According to an ML model of the study of a defect (r2SCAN, against HSE06's band edges, with one trapped carrier's self-interaction removed), an interstitial H atom (Hᵢ) in Mg₂AsN₃ (space group #36) (remark: further charges may be stable) has an energy of formation of the defect with the Fermi energy at the gap centre, in the growth limit that favours it of 1.24 eV.
According to ML-r2SCAN with HSE06 band edges, interstitial H in SrS3 (space group P-421m) (in the growth that favours it most) (remark: further charges may be stable) has a midgap formation energy of 1.47 eV.
According to ML-r2SCAN with HSE06 band edges, Sb replacing Sn (Sb_Sn) in SnTh₃O₈ (space group #121) (under the most favorable growth conditions for the defect) (remark: further charges may be stable) has a midgap formation energy of -0.16 eV.
According to ML-r2SCAN+rVV10 with HSE06 band edges, Ho on Zn's site in Zn3Te2Se (space group Cc) (in the growth that favours it most) (remark: further charges may be stable) has a midgap formation energy of 1.54 eV.
According to ML-r2SCAN with HSE06 band edges, I on O's site in Pb3O2Br2 (space group C2/m) (in the growth that favours it most) (remark: further charges may be stable) has a midgap formation energy of 1.76 eV.
According to ML-r2SCAN+rVV10 with HSE06 band edges, a vacant S site (Va_S) in Al₂SiS (space group #122) (under the most favorable growth conditions for the defect) (remark: further charges may be stable) has a midgap formation energy of 2.20 eV.
At the ML-r2SCAN with HSE06 band edges level, N replacing Se (N_Se) in Zn₁₂Mg₃GeSe₁₆ (space group #217) (under the most favorable growth conditions for the defect) (remark: further charges may be stable) shows a midgap formation energy of 1.76 eV.
According to ML-r2SCAN with HSE06 band edges, Sb on K's site in KPaSb2 (space group R-3m) (in the growth that favours it most) (remark: further charges may be stable) has a midgap formation energy of 1.21 eV.
At the ML-r2SCAN+rVV10 with HSE06 band edges level, Tl vacancy in Tl3VSe3S (space group R3m) (in the growth that favours it most) (remark: further charges may be stable) shows a midgap formation energy of 0.07 eV.
At the ML-r2SCAN+rVV10 with HSE06 band edges level, O replacing S (O_S) in MoWS₄ (space group #187) (under the most favorable growth conditions for the defect) (remark: further charges may be stable) shows a midgap formation energy of 0.49 eV.
At the ML-r2SCAN+rVV10 with HSE06 band edges level, Pd replacing Ca (Pd_Ca) in Ca₄SeS₃ (space group #2) (under the most favorable growth conditions for the defect) (remark: further charges may be stable) shows a midgap formation energy of 1.36 eV.
At the ML-r2SCAN+rVV10 with HSE06 band edges level, O on Te's site in Cd3TeO2 (space group Fdd2) (in the growth that favours it most) (remark: further charges may be stable) shows a midgap formation energy of 0.71 eV.
According to an ML model of the study of a defect (r2SCAN, against HSE06's band edges), Al replacing Si (Al_Si) in Ac₃Si₆N₁₁ (space group #113) (remark: further charges may be stable) has an energy of formation of the defect with the Fermi energy at the gap centre, in the growth limit that favours it of 0.30 eV.
According to ML-r2SCAN with HSE06 band edges, a vacant Sb site (Va_Sb) in Co₅Nb₄Sb₅ (space group #82) (under the most favorable growth conditions for the defect) (remark: further charges may be stable) has a midgap formation energy of 4.59 eV.
According to ML-r2SCAN+rVV10 with HSE06 band edges, Li replacing Mg (Li_Mg) in CdMg₂Te₃ (space group #9) (under the most favorable growth conditions for the defect) (remark: further charges may be stable) has a midgap formation energy of 0.18 eV.
At the ML-r2SCAN+rVV10 with HSE06 band edges level, B replacing Si (B_Si) in silicon disulfide (space group #72) (under the most favorable growth conditions for the defect) (remark: further charges may be stable) shows a midgap formation energy of 0.62 eV.
According to an ML model of the study of a defect (r2SCAN, against HSE06's band edges), interstitial K in ZnO (space group P63mc) (remark: further charges may be stable) has an energy of formation of the defect with the Fermi energy at the gap centre, in the growth limit that favours it of 3.25 eV.
At the ML-r2SCAN+rVV10 with HSE06 band edges level, Se vacancy in PbZn11Te8Se4 (space group P1) (in the growth that favours it most) (remark: further charges may be stable) shows a midgap formation energy of 2.14 eV.
At the ML-r2SCAN with HSE06 band edges level, a native O interstitial (Oᵢ) in NbBi₃O₇ (space group #2) (under the most favorable growth conditions for the defect) (remark: further charges may be stable) shows a midgap formation energy of 0.60 eV.
According to ML-r2SCAN+rVV10 with HSE06 band edges, Ga on Ag's site in Ag2GaBiSe4 (space group I-4) (in the growth that favours it most) (remark: further charges may be stable) has a midgap formation energy of 1.03 eV.
According to ML-r2SCAN with HSE06 band edges, a vacant Bi site (Va_Bi) in BiSn₃La₃Ca₃Se₁₂ (space group #159) (under the most favorable growth conditions for the defect) (remark: further charges may be stable) has a midgap formation energy of 0.16 eV.
At the ML model of the study of a defect (r2SCAN, against HSE06's band edges) level, an interstitial H atom (Hᵢ) in copper gallium telluride (space group #122) (remark: further charges may be stable) shows an energy of formation of the defect with the Fermi energy at the gap centre, in the growth limit that favours it of 1.92 eV.
At the ML-r2SCAN with HSE06 band edges level, a native Si interstitial (Siᵢ) in 9R-barium metasilicate (under the most favorable growth conditions for the defect) (remark: further charges may be stable) shows a midgap formation energy of 3.05 eV.
At the ML-r2SCAN+rVV10 with HSE06 band edges level, As replacing Se (As_Se) in Zn₂TeSe (space group #122) (under the most favorable growth conditions for the defect) (remark: further charges may be stable) shows a midgap formation energy of 0.08 eV.
According to ML-r2SCAN with HSE06 band edges, Eu on Sr's site in SrTiN2 (space group P4/nmm) (in the growth that favours it most) (remark: further charges may be stable) has a midgap formation energy of -0.23 eV.
According to an ML model of the study of a defect (r2SCAN+rVV10, against HSE06's band edges), Ir replacing Fe (Ir_Fe) in Fe₂Mn₅S₈ (space group #3) (remark: further charges may be stable) has an energy of formation of the defect with the Fermi energy at the gap centre, in the growth limit that favours it of 1.68 eV.
According to an ML model of the study of a defect (r2SCAN, against HSE06's band edges), Nb replacing Si (Nb_Si) in silicon carbide (space group #160) (remark: further charges may be stable) has an energy of formation of the defect with the Fermi energy at the gap centre, in the growth limit that favours it of 3.38 eV.
According to an ML model of the study of a defect (r2SCAN, against HSE06's band edges), Ir replacing Zn (Ir_Zn) in ZnHoPO (space group #166) (remark: further charges may be stable) has an energy of formation of the defect with the Fermi energy at the gap centre, in the growth limit that favours it of 1.75 eV.
According to an ML model of the study of a defect (r2SCAN, against HSE06's band edges), an interstitial Ag atom (Agᵢ) in sodium strontium orthoborate (space group #14) (remark: further charges may be stable) has an energy of formation of the defect with the Fermi energy at the gap centre, in the growth limit that favours it of 3.19 eV.
At the ML-r2SCAN with HSE06 band edges level, W replacing Ta (W_Ta) in TaCsB₂O₆ (space group #31) (under the most favorable growth conditions for the defect) (remark: further charges may be stable) shows a midgap formation energy of -0.40 eV.
At the ML model of the study of a defect (r2SCAN+rVV10, against HSE06's band edges, with one trapped carrier's self-interaction removed) level, Cu replacing Zn (Cu_Zn) in Zn₄CdTe₅ (space group #156) (remark: further charges may be stable) shows an energy of formation of the defect with the Fermi energy at the gap centre, in the growth limit that favours it of -0.25 eV.
According to an ML model of the study of a defect (r2SCAN, against HSE06's band edges, with one trapped carrier's self-interaction removed), interstitial H in HfO2 (space group P21/c) (remark: further charges may be stable) has an energy of formation of the defect with the Fermi energy at the gap centre, in the growth limit that favours it of 1.07 eV.